Surrogate-model predictions

{"compound": "4H-SiC", "system": "As_Si-Crᵢ complex", "method": "surrogate HSE06", "binding energy of the complex (> 0 is attractive) for (As_Si-Crᵢ)× formed from As_Si• + Crᵢ′ [eV]": 0.72}
{"compound": "anatase TiO2", "space_group": "I41/amd", "system": "Hf on Ti's site next to In on Ti's site", "method": "estimated HSE06", "binding energy of the complex (> 0 is attractive) for neutral pair from neutral constituents [eV]": -0.02}
{"compound": "2H-MoS₂", "space_group": "P6₃/mmc", "system": "Ca_Mo-Ti_Mo complex", "method": "ML-estimated HSE06", "remark": "shallow levels aren't counted", "(2−/3−) level's depth below the conduction band minimum [eV]": 0.06}
{"compound": "2H-WS₂", "system": "Mg_W-O_S complex", "method": "surrogate HSE06", "binding energy of the complex (> 0 is attractive) for neutral pair from neutral constituents [eV]": 0.88}
{"compound": "InGaZnO₄", "space_group": "P2/m", "system": "Ag_In-Ga_Zn complex, chemically ordered alloy", "method": "ML-HSE06", "binding energy of the complex (> 0 is attractive) for (Ag_In-Ga_Zn)•• formed from Ag_In• + Ga_Zn• [eV]": -0.24}
{"compound": "BeO", "space_group": "P63mc", "system": "S migration by the vacancy mechanism, wurtzite, on O's site, paired with a vacancy of O, charge +2", "method": "ML-predicted r2SCAN", "migration barrier [eV]": 2.9}
{"compound": "monoclinic ZrO₂", "space_group": "P2₁/c", "system": "P_Zr-Feᵢ complex", "method": "ML-HSE06", "remark": "shallow levels aren't counted", "(2+/+) level's depth below the conduction band minimum [eV]": 1.9}
{"compound": "GaP", "system": "Bᵢ diffusion, triply positive", "method": "ML-estimated HSE06", "migration barrier [eV]": 1.21}
{"compound": "alpha-SnO", "space_group": "P4/nmm", "system": "Be on Sn's site next to Fe on Sn's site", "method": "ML-HSE06", "binding energy of the complex (> 0 is attractive) for (Be_Sn-Fe_Sn)× formed from Be_Sn× + Fe_Sn× [eV]": 0.32}
{"compound": "rhombohedral LiTaO₃", "system": "Gaᵢ diffusion, singly positive", "method": "ML-r2SCAN", "migration barrier [eV]": 0.94}
{"compound": "cubic BAs", "space_group": "F-43m", "system": "As on B's site next to Fe on B's site", "method": "surrogate HSE06", "remark": "shallow levels aren't counted", "(+/0) level relative to the valence band maximum [eV]": 1.25}
{"compound": "β-Ga₂O₃", "space_group": "C2/m", "system": "B_Ga-Se_O complex", "method": "ML-HSE06", "binding energy of the complex (> 0 is attractive) for (B_Ga-Se_O)••••• formed from B_Ga• + Se_O•••• [eV]": 1.35}
{"compound": "AlN", "system": "Mg_Al-Mn_Al complex", "method": "estimated HSE06", "remark": "shallow levels aren't counted", "(+/0) level relative to the valence band maximum [eV]": 1.14}
{"compound": "HfO2", "space_group": "Pca21", "system": "Se on O's site next to interstitial Co", "method": "ML-HSE06", "remark": "shallow levels aren't counted", "(2−/3−) level relative to the valence band maximum [eV]": 5.8}
{"compound": "wurtzite GaN", "space_group": "P63mc", "system": "Sb on Ga's site next to Zr on Ga's site", "method": "estimated HSE06", "binding energy of the complex (> 0 is attractive) for (Sb_Ga-Zr_Ga)•• formed from Sb_Ga•• + Zr_Ga• + e⁻ [eV]": -0.46}
{"compound": "Si", "system": "Coᵢ-Coᵢ complex", "method": "surrogate HSE06", "binding energy of the complex (> 0 is attractive) for Fermi level in the middle of the gap [eV]": -0.26}
{"compound": "zinc-blende GaSb", "space_group": "F-43m", "system": "F on Sb's site next to interstitial Mn", "method": "ML-estimated HSE06", "remark": "shallow levels aren't counted", "(+/0) level relative to the valence band maximum [eV]": 0.25}
{"compound": "HfSiO4", "space_group": "I41/amd", "system": "Ti on Hf's site next to interstitial C", "method": "estimated HSE06", "remark": "shallow levels aren't counted", "(3−/4−) level relative to the valence band maximum [eV]": 7.01}
{"compound": "diamond-cubic C", "system": "Wᵢ diffusion, singly positive", "method": "ML-predicted r2SCAN", "migration barrier [eV]": 2.8}
{"compound": "CuAu-type In₀.₅Ga₀.₅As", "system": "Fe_In-Si_Ga complex, chemically ordered alloy", "method": "estimated HSE06", "remark": "shallow levels aren't counted", "(+/0) level relative to the valence band maximum [eV]": 0.12}
{"compound": "ordered Hf₀.₅Zr₀.₅O₂", "space_group": "Pc", "system": "Al_Zr-Mn_Hf complex, chemically ordered alloy", "method": "estimated HSE06", "remark": "shallow levels aren't counted", "(2−/3−) level's depth below the conduction band minimum [eV]": 2.55}
{"compound": "tetragonal SrTiO3", "space_group": "I4/mcm", "system": "Cd on Ti's site next to a vacancy of Sr", "method": "estimated HSE06", "binding energy of the complex (> 0 is attractive) for (Cd_Ti-Va_Sr)× formed from Cd_Ti× + Va_Sr× [eV]": 0.83}
{"compound": "fluorite CaF₂", "system": "Li_Ca-Va_F complex", "method": "surrogate HSE06", "remark": "shallow levels aren't counted", "(−/2−) level relative to the valence band maximum [eV]": 9.33}
{"compound": "zinc-blende AlAs", "space_group": "F-43m", "system": "Ni on Al's site next to O on As's site", "method": "ML-estimated HSE06", "remark": "shallow levels aren't counted", "(0/−) level relative to the valence band maximum [eV]": 1.74}